Machine-learning estimates, not calculations

According to ML-r²SCAN+rVV10, cubic LaPd3(100) with an orthorhombic Cu3Ge(001) overlayer has a work of interfacial separation of 2.9 J/m². At the ML-r²SCAN+rVV10 level, tetragonal SrO2(001) with a cubic FeNi3(111) overlayer (remark: this method failed a lab check: work of separation) shows a work of interfacial separation of 3.61 J/m².